| Formula | Space group | Method | Imaginary part of the interband dielectric function at 1.25 eV |
|---|---|---|---|
| CaPt3Ge4 | P4/mmm | ML-r²SCAN | 29.3 |
| Y2AuRh | Amm2 | ML-r²SCAN | 26.2 |
| Mg<sub>2</sub>Sb | No. 12 | ML-r²SCAN | 17.5 |
| Mn4Al9 | P63/mmc | ML-r²SCAN | 39.4 |
| Ba<sub>2</sub>IrPdZn<sub>6</sub> | No. 225 | ML-r²SCAN | 5.12 |
| Zr2TaFe3 | Cmmm | ML-r²SCAN | 27.7 |
| Mn<sub>3</sub>InO | No. 194 | ML-r²SCAN | 23.3 |
| Li5Bi4Mg4 | I4/m | ML-r²SCAN | 4.85 |